Estimates from a network trained on simulations

formula  method  remark  ΔE$_{form}$ [eV/atom]
Co$_{50}$Mn$_{14}$B$_{36}$ glass  ML-r2SCAN  a learned potential made the glass  -0.05
(TiO$_{2}$)$_{0.56}$(CaO)$_{0.44}$ glass  ML-r²SCAN+rVV10  a learned potential made the glass  -3.37
Ca$_{31}$Cu$_{14}$C$_{55}$ glass (mass density 2.732 g cm⁻³)  ML-r²SCAN+rVV10  a learned potential made the glass  0.04
amorphous Al at 3.324 g/cm³  ML-r²SCAN+rVV10  a learned potential made the glass  0.15
W$_{81}$N$_{19}$ glass  ML-r2SCAN  a learned potential made the glass  0.22
Zr$_{0.77}$Hf$_{0.12}$Si$_{0.11}$O$_{1.687}$N$_{0.209}$ glass  ML-r²SCAN+rVV10  a learned potential made the glass  -3.35
Si$_{0.92}$Ti$_{0.08}$O$_{0.563}$N$_{0.958}$ glass  ML-r²SCAN+rVV10  a learned potential made the glass  -1.73
amorphous P67Al19Hf14 oxide  ML-r²SCAN+rVV10  a learned potential made the glass  -2.72